Values estimated by a neural network for possibly hypothetical materials (not first-principles results)

crystal  symmetry  theory  formation energy from the elements [eV/atom]
monoclinic InSi$_2$Ge  C2/m  ML-r2SCAN  0.1